ML-r2SCAN predicts that UCo2Sn (P63/mmc) has a formation energy per atom of -0.10 eV atom⁻¹.
ML-r2SCAN+U and HSE06 gives CaCoO$_{8}$Se$_{2}$ (No. 148) an electronic dielectric constant of 3.22.